Estimated by a model fitted to DFT

At the ML-r2SCAN+rVV10 level, I4/mmm TiH2(101) on P-6m2 WC(10-10) shows a W_sep of 3.57 J/m2.
At the ML-r2SCAN+rVV10 level, Tm₂O₂S(011̄1) with a Sn₂S₃(001) overlayer shows a W_sep of 0.36 J/m2.